Estimates, from a fitted model

ML-estimated Debye temperature [K]
Fm-3m Au0.9Co0.1: 170
Mn3.7Sn0.3: 390
As₂Ni₂Y: 330
In₀.₄₃TeSn₀.₅₇ (#225): 180
Cu₁.₀₈Zn₀.₈₅₅₆Cd₀.₀₇₄₄As₀.₉₉: 250
La₃Cu₄B₄ (#71): 320
NNb₂In: 370
K2Cr3P3: 280